Machine-learning estimates, not calculations

Si, monovacancy adjacent to a vanadium interstitial defect
functional: ML-predicted DFT-HSE06
pair binding energy ((Va$_\text{Si}$–vanadium$_\text{i}$)$^{+}$ from Va$_\text{Si}^{0}$ + vanadium$_\text{i}^{+}$, energy released on pairing): 2.42 eV

sinoite (Si2N2O), empty N lattice site and N at a site normally held by O side by side
functional: ML-HSE06
remark: shallow levels aren't counted
transition level above valence band (+2/+1): 1 eV

monoclinic ZrO2 (P21/c), Sc on Zr's site next to interstitial Ni
functional: ML-predicted HSE06
remark: shallow levels aren't counted
ε(0/-1) above the valence band maximum: 3.45 eV

HfZrO4 (Pc), one Na atom in an interstitial position adjacent to substitutional N on the O site, an ordered alloy
functional: ML-estimated HSE06
pair binding energy at total charge +2: 0.04 eV

HfO2 (Pca21), +2 state of Co atom at an interstitial site, polar orthorhombic
functional: estimated r2SCAN
activation energy for migration: 2.71 eV

B4 ZnO, one As atom in place of a host Zn atom next to Ga at a site normally held by Zn
functional: ML-predicted HSE06
charge-conserving binding energy for As_Zn(+3) + Ga_Zn(+1) → As_Zn–Ga_Zn(+4): -1.4 eV

wurtzite BeO, interstitial I atoms [-1]
functional: estimated HSE06
diffusion barrier: 2.07 eV

rutile SnO2, vacancy-assisted C on Sn sites (with V_Sn) [-4]
functional: ML-estimated r2SCAN
migration barrier: 2.39 eV

GaN (P63mc), vacancy-mediated Nb diffusion, wurtzite, on Ga's site, paired with a vacancy of Ga, charge -1
functional: ML-estimated r2SCAN
rate-limiting migration barrier: 2.65 eV

zinc-blende GaAs, P on the Ga site paired with a Ga vacancy
functional: estimated HSE06
remark: shallow levels aren't counted
ε(0/-1) above the valence band maximum: 0.28 eV

ZnS, diffusing W interstitials [0], zinc-blende
functional: ML-r2SCAN
migration enthalpy: 1.13 eV

α-Al2O3 (R-3c), one C atom in an interstitial position adjacent to Cl at an interstitial site
functional: ML-estimated HSE06
binding energy of the pair in charge state 0: 1.73 eV

AlAs (F-43m), migration of interstitial lutetium, zinc-blende, charge +1
functional: surrogate HSE06
migration barrier: 1.76 eV

4H-SiC, mobile interstitial Ti with charge 0
functional: ML-estimated r2SCAN
migration enthalpy: 2.66 eV

wurtzite AlN (P63mc), C on N's site next to Lu on Al's site
functional: ML-estimated HSE06
remark: shallow levels aren't counted
location of ε(0/-1) above the valence band edge: 2.3 eV

Mo (Im-3m), In_Mo bound to a nearest-neighbour Mo vacancy, bcc
functional: ML-r2SCAN
diffusion barrier: 1.66 eV

CuAu-I ordered InGaAs2, Al on the Ga sublattice adjacent to an interstitial Co atom, an ordered alloy
functional: surrogate HSE06
charge-conserving binding energy for Al_Ga(0) + Co_i(+1) → Al_Ga–Co_i(+1): 0.05 eV

bulk 2H-WSe2, extra F atom between lattice sites and Ti on the W sublattice on neighbouring sites
functional: surrogate HSE06
remark: shallow levels aren't counted
(-2/-3) level measured from the valence band maximum: 1.14 eV

cubic BAs (F-43m), Ca substituting for B next to a Li atom occupying a B site
functional: estimated HSE06
binding energy when E_F lies at mid-gap: 0.29 eV

CaF2 (Fm-3m), interstitial Cu next to interstitial N
functional: ML-estimated HSE06
remark: shallow levels aren't counted
0/-2 level below the conduction band minimum: 1.05 eV

cubic CdTe, Si atom occupying a Te site beside an Al atom occupying a Cd site
functional: ML-HSE06
binding energy (attraction positive) for Al_Cd(+1) + Si_Te(0) → Al_Cd–Si_Te(+1): 0.3 eV

bixbyite In2O3 (Ia-3), Cr_i defect as a nearest neighbour of Mo on the In sublattice
functional: ML-estimated HSE06
binding energy associated with Mo_In(+3) + Cr_i(+3) → Mo_In–Cr_i(+6): -2.72 eV

ordered zinc-blende SiGe (F4̄3m, #216), interstitial vanadium diffusion, singly positive
functional: ML-estimated HSE06
migration barrier: 1.14 eV

bulk 2H-MoS2, K on Mo's site next to a vacancy of S
functional: ML-HSE06
binding energy of the complex formed via K_Mo(0) + v_S(0) → K_Mo–v_S(0): 1.92 eV